Properties predicted by machine learning (not simulated directly).

compound & space group & case & method & result \\
\hline
Sc3Pd2Ga9 & Immm & neutral Ga vacancy, Ga-rich & ML-r²SCAN & formation energy 0.7 eV \\
SbSiTe3 & R3m & (0001) surface & ML-r²SCAN & adsorption energy of O by r2SCAN 1.4 eV \\